# Output of a DFT surrogate for materials that may not exist (not calculations)

crystal; theory; remark; n-SBH [eV]
ScAg/ZnS(110); ML-r²SCAN with HSE06 band edges; this method failed a lab check; 0.91